Estimates, from a fitted model

Columns: ML-estimated average volume per atom [Å³ per atom]; ML-estimated Youngs modulus [gigapascals]; ML-estimated rigidity modulus [GPa]; ML-estimated bulk modulus K [GPa]
Sm$_3$B$_4$H$_6$Br$_3$O$_{12}$, 12.25 70 28 54
KFe$_2$Te$_3$, 29.5 26 10 17.7
AlBr, 26.9 30 12 18.9
Cu2TeS3 (Pnma), 19.69 60 23 54
Gd3BiS3O3, 18.96 100 39 82
HVGeO5, 11.24 110 41 60
Sr2Fe3S2O2 (I4/mmm), 16.06 110 43 76
Na$_2$BH$_6$C, 10.30 25 10 17.7